Properties predicted by machine learning for possibly hypothetical materials:

Compound; Space group; Theory; Remark; Result
SnScF5; Immm; ML-r2SCAN0; without LO-TO splitting; highest optical phonon frequency at Γ 545 1/cm
Co3NiLa4S12; P21/c; ML-HSE06; -; estimated band gap 0.06 eV
Ni2SnPb; Immm; ML-r²SCAN; -; shear modulus of elasticity 46.0 GPa
a-Ge–Te–Se (20 at.% Ge, 51 at.% Te and 29 at.% Se); -; ML-r2SCAN with HSE06's shift; "a learned potential made the glass; this method failed a lab check"; estimated Tauc bandgap Eg 0.88 eV